Surrogate-model predictions

We ran ML-predicted HSE06 on a Sr_Zn substitution beside a Mg atom occupying a Ga site in InGaZnO4 in P2/m (an ordered alloy) and found that its binding energy associated with Mg_Ga(-1) + Sr_Zn(0) → Mg_Ga–Sr_Zn(-1) is 0.01 eV.
When the Sc-on-Hf substitution in the first coordination shell of a vacancy on the Zr sublattice in Hf0.5Zr0.5O2 in hafnia's polar orthorhombic form, with Hf and Zr in alternate (001) planes is calculated with surrogate HSE06, the binding energy (positive if they attract) (Sc_Hf(-1) + v_Zr(-2) → Sc_Hf–v_Zr(-3)) is -0.01 eV.
When sulfur in place of one oxygen atom paired with interstitial carbon in wurtzite BeO is calculated with ML-HSE06, the charge-neutral pair binding energy is 0.93 eV.
We ran surrogate HSE06 on Sn on the Al sublattice paired with one Ni atom in an interstitial position at nearest-neighbour distance in wurtzite AlN in P63mc and found that its binding energy (positive if they attract) (Sn_Al(-1) + Ni_i(0) → Sn_Al–Ni_i(-1)) is 0.73 eV.
We ran ML-estimated HSE06 on the 1NN complex of interstitial Li with Sc occupying one Si site in 4H-SiC in P63mc and found that its binding energy (positive if they attract) (Fermi level at the valence band's top) is 0.65 eV.
We ran estimated HSE06 on the N_O-Mn_i pair in β-Ga2O3 and found that its binding energy associated with N_O(+1) + Mn_i(+3) → N_O–Mn_i(+4) is -0.34 eV.
When F on O's site next to Mg on Si's site in sinoite (Si2N2O) is calculated with estimated HSE06, the pair binding energy (F_O(+1) + Mg_Si(-2) → F_O–Mg_Si(-1)) is 3 eV.
When a single Sb atom replacing Ge in the first coordination shell of one Ga atom in place of a host Ge atom in germanium is calculated with ML-estimated HSE06, the charge-neutral pair binding energy is 1.19 eV.